Task: estimate the ML-DFT (r2SCAN) result for Nb1 P1 Y1 (Pnma, no. 62).
Answer: mean vibrational frequency 209 cm⁻¹